Within ML-r2SCAN+rVV10 with HSE06 band edges, cadmium replacing aluminum (Cd(Al)) in gold aluminum telluride (AuAlTe2) (space group Ibam) (growth conditions most conducive to defect formation) (remark: further charges may be stable) is found to have an E_form (EF at midgap) of 0.56 eV.
Sb on P's site in In2SbP (space group I-42d) (in the growth that favours it most) was studied in ML-r2SCAN+rVV10 with HSE06 band edges (remark: further charges may be stable), where its E_form (EF at midgap) equals 0.02 eV.
Fluorine replacing oxygen (F(O)) in β-Ba2TiO4 (growth conditions most conducive to defect formation) was studied in ML-r2SCAN with HSE06 band edges (remark: further charges may be stable), where its E_form (EF at midgap) equals -0.45 eV.
Within ML-r2SCAN with HSE06 band edges, Tm on Ag's site in wurtz-kesterite Ag2ZnSiS4 (in the growth that favours it most) (remark: further charges may be stable) is found to have an E_form (EF at midgap) of 2.27 eV.